Estimates, from a fitted model

For each compound: ML-estimated Debye temperature [kelvin]; ML-estimated enthalpy of formation [eV atom⁻¹]; ML-estimated melting point [K]; ML-estimated bulk modulus [gigapascals]
NaEuFe₄As₄ (I4/mmm, No. 139) = 260 -0.48 1300 54
Pb₁₆Rh₇Hf₆ = 160 -0.38 1200 99
SbSe₂ = 170 -0.21 830 29.6
In₂Tm = 210 -0.51 1400 66
ZnAsTe₅ = 170 -0.16 740 23.5
Mn₃Si₂S₁.₂Te₄.₈ (P3̄1c, No. 163) = 170 -0.46 1000 28.6
In₁₃Ca = 140 -0.14 500 40.9
PdSnS₄ = 250 -0.39 970 40.2